Estimates, from a fitted model

Columns: ML-estimated formation enthalpy [eV/atom]; ML-estimated incompressibility [GPa]; ML-estimated Hill shear modulus [GPa]
Al₆Cu₂O₁₂S, -2.71, 141, 70
MnH2SCl2, -0.91, 20.0, 10.6
TlMnCl3, -1.44, 30.3, 14.4
MoSeO₅, -1.46, 34.5, 22.1
IrH3, 0.11, 86, 41.7
ZnC2, 0.43, 73, 28.9
Si₄As₁₇, -0.06, 38.1, 24.7
SrHo, 0.00, 21.5, 11.5
Ga₄Nd₃Ti₄, -0.54, 78, 43.0
AgCO, -0.33, 47.1, 17.4
La₃Cd₄N₂F₁₁, -2.84, 86, 33.9
Ga₃Mo, -0.19, 120, 81
SbAu₂, -0.02, 105, 24.2
ZnSn₃PtF₁₂, -2.40, 44.0, 20.5
CaZn, -0.24, 34.1, 17.6
Zn₆O, -0.41, 82, 37.7
Y₂Hg, -0.46, 60, 27.3
Be₄NiB, -0.26, 159, 125
KAu₀.₉₄Cu₀.₀₆Br₄, -0.84, 12.4, 4.96
NaFeMo₂O₆, -1.98, 137, 58
AlCo₂N, -0.55, 215, 105
Mo₃As₇, -0.27, 153, 90
LiCo2F6, -2.44, 66, 31.8